# Predictions of a model fitted to DFT (not first-principles results)

According to ML-r²SCAN+rVV10 with HSE06 band edges, ZrC(100)/1L-SnS (remark: this method failed a lab check) has an n-type SBH of 1.19 eV.